Estimates, from a fitted model

# ML-estimated average atomic volume [Å³/atom]; ML-estimated melting temperature [kelvin]; ML-estimated ΔH_f [eV/atom]; ML-estimated compression modulus [GPa]
MoNI2F3: 23.2 464 -1.2 13
Ge2Sb2H5SO6: 13.60 638 -1.1 27
Cu6Rb7I19: 38.6 657 -0.9 13
Na6Cu3Ba3O27P8: 12.96 1225 -2.5 56
Sm2Ba3P4S16: 25.0 1276 -1.4 34
OsCu3: 12.45 1437 0.19 190
Mn3Fe2P4H2O16: 11.11 1157 -2.2 76
InKCl4: 30.0 649 -1.7 13